# Values estimated by a neural network for possibly hypothetical materials (not calculations)

According to ML-HSE06+SOC, the junction between In0.1875Al0.125Ga0.6875As0.6875P0.3125 and Al0.25Ga0.75As0.9375P0.0625, (001) orientation, at the in-plane lattice constant of InP (remark: this method failed a lab check) has a conduction band offset of Al0.25Ga0.75As0.9375P0.0625 with respect to In0.1875Al0.125Ga0.6875As0.6875P0.3125 of 0.08 eV.

According to ML-HSE06+SOC, the junction between AlxGa1−xN (x = 0.125) and In0.3125Al0.1875Ga0.5N, (0001) orientation, at the in-plane lattice constant of Al0.1875Ga0.8125N (remark: this method failed a lab check) has a conduction band offset of In0.3125Al0.1875Ga0.5N with respect to Al0.125Ga0.875N of -0.78 eV.

At the ML-HSE06+SOC level, the junction between Cd0.25Mg0.75S0.9375Se0.0625 and Si, (001) orientation, at the in-plane lattice constant of GaAs (remark: this method failed a lab check) shows a conduction band offset of Si with respect to Cd0.25Mg0.75S0.9375Se0.0625 of -0.56 eV.

At the ML-HSE06+SOC level, the junction between MgS1−xSex (x = 0.4375) and MgS, (001) orientation, at the in-plane lattice constant of GaP (remark: this method failed a lab check) shows a conduction band offset of MgS with respect to MgS0.5625Se0.4375 of 0.17 eV.